{"formula": "BiKGeS4", "sg": "P2_1/c, monoclinic", "xc": "ML-r2SCAN", "optical dielectric constant": 5.89}
{"formula": "Co4Fe5Cr5Mg6O30", "sg": "Pm, monoclinic", "xc": "ML-HSE06", "optical dielectric constant": 5.62}